Properties predicted by machine learning for real and hypothetical materials (not first-principles results)

formula & space group & functional & shear modulus G [GPa] \\
\hline
ordered Li$_2$Zn$_{0.5}$Mg$_{0.5}$SnSe$_4$ & P-1, triclinic & ML-r²SCAN+rVV10 & 14 \\